Estimates, from a fitted model

Re: ML-estimated hardness of Ni7N3 (nickel nitride) (Pbca)
It's 3.54 GPa. The room-temperature ML-estimated nanoindentation hardness in NiSeO2 is 3.64 gigapascals.